A fitted model's guesses for materials that may not exist (not calculations).

With ML-r2SCAN+rVV10, we obtain for ZnSrPF (#62) a predicted band gap E_g of 1.40 eV.
Calculations on SrCa2Se3 (Immm) with ML-r2SCAN meta-GGA yield an optical dielectric constant calculated with r2SCAN of 4.92.
Calculations on Ga16Bi7TlO36 (#6) with ML-r2SCAN meta-GGA yield an incompressibility of 113 GPa.
Calculations on the Ga2PtCaO5(011) surface (#56) (from the bulk band edges) with ML-HSE06 hybrid DFT yield an ionization potential of 5.66 eV.
With ML-r2SCAN meta-GGA, we obtain for the (11-21) surface of Ni2Ge (P-62m) an O adsorption energy (r2SCAN) of 0.26 eV.
Calculations on In dissolved in Pd at 800 K with ML-r2SCAN meta-GGA yield a free energy of solute segregation to grain boundaries of -0.09 eV.
Calculations on a Ti-on-Mg substitution (Ti_Mg) in Bi4Mg5Ba (#164) with ML-r2SCAN+rVV10 with HSE06 band edges (remark: further charges may be stable) yield a charge-state transition level (0/+) referenced to the VBM of 0.19 eV.
Calculations on Sc6Si2Bi (#71) with ML-r2SCAN meta-GGA yield an incompressibility of 77 GPa.
Calculations on Nb on Hf's site in Cu2HfTe2Se (C2/m) (in the growth that favours it most) with ML-r2SCAN with HSE06 band edges (remark: further charges may be stable) yield a midgap formation energy of 1.21 eV.
Calculations on AuK6Cl12 (#148) with ML-r2SCAN+U+rVV10 yield a predicted band gap E_g of 0.40 eV.
With ML-r2SCAN meta-GGA, we obtain for the Sc2SiS(100) surface (#141) a work function Φ of 4.10 eV.
With ML-r2SCAN+rVV10, we obtain for the MgTl2S4 bilayer (remark: this method failed a lab check) a work of separation of 0.307 J/m².